ML estimates for possibly hypothetical materials:

## amorphous Nb0.9Ho0.1S2.4 on monolayer WS2
ML-r2SCAN with hybrid band edges results
remark: a learned potential made the glass; this method failed a lab check; 4f levels left out
CBO (Nb0.9Ho0.1S2.4 relative to WS2): 0.39 eV

## a-Si0.9La0.1O1.95/Si insulator-semiconductor interface
ML-r2SCAN with hybrid band edges results
remark: a learned potential made the glass; this method failed a lab check
CBO (Si0.9La0.1O1.95 relative to Si): 2.88 eV

## a-Si0.7Er0.3O1.85/ML MoTe2 insulator-semiconductor interface
ML-r2SCAN with hybrid band edges results
remark: a learned potential made the glass; this method failed a lab check; 4f levels left out
CBO (Si0.7Er0.3O1.85 relative to MoTe2): 2.14 eV

## a-Lu2O3/SiGe insulator-semiconductor interface
ML-r2SCAN with hybrid band edges results
remark: a learned potential made the glass; this method failed a lab check
CBO (Lu2O3 relative to SiGe): 2.07 eV

## a-N0.6Zn0.4O1.9/4H-SiC insulator-semiconductor interface
ML-r2SCAN with hybrid band edges results
remark: a learned potential made the glass; this method failed a lab check
CBO (N0.6Zn0.4O1.9 relative to 4H-SiC): 1.25 eV

## a-Al0.6Hf0.4O1.7/ML MoSe2 insulator-semiconductor interface
ML-r2SCAN with hybrid band edges results
remark: a learned potential made the glass; this method failed a lab check
CBO (Al0.6Hf0.4O1.7 relative to MoSe2): 1.93 eV

## a-Ga0.7Ba0.3O1.35/GaN insulator-semiconductor interface
ML-r2SCAN with hybrid band edges results
remark: a learned potential made the glass; this method failed a lab check
CBO (Ga0.7Ba0.3O1.35 relative to GaN): 0.94 eV

## amorphous Hf0.7Ga0.3O1.59N0.18 on SiGe
ML-r2SCAN with hybrid band edges results
remark: a learned potential made the glass; this method failed a lab check
CBO (Hf0.7Ga0.3O1.59N0.18 relative to SiGe): 1.58 eV

## a-B2Hf2O7/ML WS2 insulator-semiconductor interface
ML-r2SCAN with hybrid band edges results
remark: a learned potential made the glass; this method failed a lab check
CBO (B2Hf2O7 relative to WS2): 2.12 eV

## amorphous Ti2Ta2O9 on monolayer MoS2
ML-r2SCAN with hybrid band edges results
remark: a learned potential made the glass; this method failed a lab check
CBO (Ti2Ta2O9 relative to MoS2): 0.78 eV

## a-B0.6Sc0.4O1.5/ML WS2 insulator-semiconductor interface
ML-r2SCAN with hybrid band edges results
remark: a learned potential made the glass; this method failed a lab check
CBO (B0.6Sc0.4O1.5 relative to WS2): 2.40 eV

## a-Ti0.6Hf0.4O2/InAs insulator-semiconductor interface
ML-r2SCAN with hybrid band edges results
remark: a learned potential made the glass; this method failed a lab check
CBO (Ti0.6Hf0.4O2 relative to InAs): 2.30 eV

## a-Mg0.9Si0.1O1.1/ML WS2 insulator-semiconductor interface
ML-r2SCAN with hybrid band edges results
remark: a learned potential made the glass; this method failed a lab check
CBO (Mg0.9Si0.1O1.1 relative to WS2): 2.77 eV

## amorphous Hf2Pr2O7 on 4H-SiC
ML-r2SCAN with hybrid band edges results
remark: a learned potential made the glass; this method failed a lab check; 4f levels left out
CBO (Hf2Pr2O7 relative to 4H-SiC): 0.44 eV

## a-Sc0.6P0.4O1.9/GaN insulator-semiconductor interface
ML-r2SCAN with hybrid band edges results
remark: a learned potential made the glass; this method failed a lab check
CBO (Sc0.6P0.4O1.9 relative to GaN): 3.14 eV

## amorphous ZrO2 on InSb
ML-r2SCAN with hybrid band edges results
remark: a learned potential made the glass; this method failed a lab check
CBO (ZrO2 relative to InSb): 2.66 eV